# Properties predicted by machine learning for possibly hypothetical materials

[ML-DFT (r2SCAN)] Zn₃NaRb₂C₂O₆F₅ (No. 2): polaronic electron mass = 1.45 m0
[ML-DFT (r2SCAN)] FeBaNa₃Si₂O₈ (No. 18): polaronic electron mass = 14.0 m0
[ML-DFT (r2SCAN)] ZrTeSe₄ (No. 12): polaronic electron mass = 0.274 m0
[ML-r2SCAN+rVV10 and r2SCAN] Ca₃Ba₃As₄P₂ (No. 189): polaronic electron mass = 0.327 m0
[ML-DFT (r2SCAN)] CaOHF (No. 19): polaronic electron mass = 1.07 m0
[ML-DFT (r2SCAN)] Tl₃SiGe₂As₂NO₁₈ (No. 150): polaronic electron mass = 0.53 m0
[ML-DFT (r2SCAN)] In₂C₃N₆ (No. 12): polaronic electron mass = 1.23 m0
[ML-DFT (r2SCAN)] PtHgF₆ (No. 148): polaronic electron mass = 2.52 m0
[ML-DFT (r2SCAN)] Lu2Sn4O7 (Pm): polaronic electron mass = 0.77 m0
[ML-r2SCAN+rVV10 and r2SCAN] Sr4CaTe5 (R-3m): polaronic electron mass = 0.48 m0
[ML-DFT (r2SCAN)] AlAuCa₂F₆ (No. 12): polaronic electron mass = 2.75 m0
[ML-DFT (r2SCAN)] Ag2InGaS4 (I-42m): polaronic electron mass = 0.159 m0